K2LiPO4 (C2/c) by ML-DFT-r2SCAN => minimum lattice thermal conductivity 1.1 W/(m K)
intermetallic BaNi$_3$Ga$_2$ (No. 191) by ML-DFT-r2SCAN (remark: probably metallic, and in good metals electrons carry most of the heat) => minimum lattice thermal conductivity 0.8 W/(m K)
intermetallic LaRhAg (No. 51) by ML-DFT-r2SCAN (remark: probably metallic, and in good metals electrons carry most of the heat) => minimum lattice thermal conductivity 0.46 W/(m K)
intermetallic Zr$_2$TiAu$_9$ (No. 123) by ML-DFT-r2SCAN (remark: probably metallic, and in good metals electrons carry most of the heat) => minimum lattice thermal conductivity 0.55 W/(m K)
intermetallic Ba$_3$Sr$_5$Li$_2$Ni$_2$ (No. 44) by ML-r2SCAN+rVV10 (remark: probably metallic, and in good metals electrons carry most of the heat) => minimum lattice thermal conductivity 0.26 W/(m K)
TaAsP (No. 160) by ML-DFT-r2SCAN (remark: probably metallic, and in good metals electrons carry most of the heat) => minimum lattice thermal conductivity 1.0 W/(m K)
CaZn2PtAl (Imm2) by ML-DFT-r2SCAN (remark: probably metallic, and in good metals electrons carry most of the heat) => minimum lattice thermal conductivity 0.63 W/(m K)
intermetallic RbAu (No. 221) by ML-DFT-r2SCAN => minimum lattice thermal conductivity 0.24 W/(m K)